Task: estimate the ML-r2SCAN result for amorphous Fe0.63Zr0.07Al0.07Se0.23 (remark: a learned potential made the glass).
Answer: mass per unit volume 6.58 g/cc

Q: What does ML-r2SCAN give for trigonal HoMn2S3 in P-3m1, No. 164?
A: The bulk elastic modulus is 79 GPa.

Task: estimate the ML-r2SCAN result for the ruthenium–niobium anti-site defect pair in trigonal Ba2NbZn4Ga2Ru2 in P31m, No. 157 (charge: 0).
Answer: formation energy of a pair of neighbouring anti-site defects 0.37 eV

Q: What does ML-r2SCAN give for a-SiO2/a-HfO2 (oxide layer: 50% Nd + 50% P) (remark: a learned potential made the glass; this method failed a lab check; the HfO2 is largely crystalline)?
A: The ΔVth is -0.439 V.

Task: estimate the ML-r2SCAN result for a neutral Y vacancy defect in hexagonal RbYO2 in P6_3/mmc, No. 194 (Y-rich).
Answer: formation energy E_f 13.42 eV

Task: estimate the ML-r2SCAN result for the amorphous Al2O3/LaTi interface (remark: a learned potential made the glass; this method failed a lab check).
Answer: EWF 3.36 eV

Task: estimate the ML-r2SCAN+rVV10 result for the TaN-ended ε-Fe2N-type Ta2N(10−11)/Ni(111) interface (remark: this method failed a lab check).
Answer: work of separation W_sep 3.41 J m⁻²

Q: What does ML-HSE06+SOC give for AlxGa1−xSb (x = 0.5)/In0.3125Ga0.6875P0.125Sb0.875 on InP(001) (remark: this method failed a lab check)?
A: The ΔEv (Al0.5Ga0.5Sb relative to In0.3125Ga0.6875P0.125Sb0.875) is -0.19 eV.

Q: What does ML-r2SCAN+rVV10 give for a cubic Ni(110)/tetragonal Sr3SiO5(110) junction (remark: this method failed a lab check)?
A: The work of separation W_sep is 1.44 J m⁻².

Q: What does ML-HSE06 give for tetragonal Cu6TiTaS8 in P-4m2, No. 115?
A: The predicted energy gap is 0.00 eV.

Q: What does ML-r2SCAN+rVV10 give for orthorhombic LiCuSe in Pnma, No. 62 (at 300 K)?
A: The kL (no isotope scattering) is 1.10 W/mK.

Q: What does ML-r2SCAN+rVV10 with HSE06 band edges give for Na on Sr's site in SrTe in Fm-3m (in the growth that favours it most) (remark: further charges may be stable)?
A: The formation energy with the Fermi level at midgap is -0.09 eV.